Rough figures, taken from calculations and perturbed at random

We ran approximate HSE06 on Lu on the Hf site next to S in place of one O atom in monoclinic HfO2 [P21/c] (remark: a level of Lu_Hf–S_O may be missing) and found that its +3/+1 ionization level above the VBM is 1.82 eV.